Calculated results with some random noise added

We ran approximate DFT-HSE06 on the complex formed by a F substitutional on O and an In substitutional on Hf (FO–InHf) in monoclinic hafnium oxide in P21/c and found that its E_bind for Fermi level at the conduction band minimum (positive = bound) is 0.95 eV.

When Ge on Al's site next to Si on Al's site in wurtzite AlN in P63mc is calculated with approximate DFT-HSE06, the E_bind for Ge_Al (q = -1) + Si_Al (q = -1) → (Ge_Al–Si_Al) (q = -2) (positive = bound) is 1.2 eV.